# Neural-network predictions for materials that may not exist (not first-principles results)

Within ML-HSE06, Ge3P22PtPb2Au8 (P-1) is found to have a high-frequency dielectric constant of 15.4. Within ML-r²SCAN with HSE06 band edges, the Ga$_{2}$AsSb(110)–TaB interface (remark: this method failed a lab check) is found to have a Φ$_{Bn}$ of 0.04 eV. Within ML-r2SCAN, SrIrSnH$_{2}$ (P6$_{3}$/mmc) is found to have a shear modulus of elasticity of 34.8 GPa. Zn3Ga7B12 (P31m) was studied in ML-r2SCAN, where its formation energy equals 0.05 eV/atom. Within ML-r2SCAN, the (012) surface of CeYAl$_{3}$Cu$_{7}$ (P2/m) is found to have an E$_{vac}$ − E$_{F}$ of 3.78 eV. Within ML-r2SCAN, neutral V$_{\mathrm{O}}$ in CsGaRhRuO$_{6}$ (C222$_{1}$) (under oxygen-rich conditions) is found to have a defect formation energy of 2.87 eV. YB11N12 (Cm) was studied in ML-r²SCAN+rVV10, where its formation energy equals -1.38 eV/atom. S-Sb-Si glass (27 at.% Sb and 22 at.% Si, balance S) was studied in ML-r²SCAN+D3 (remark: a learned potential made the glass), where its ΔE$_{f}$ equals -0.42 eV/atom.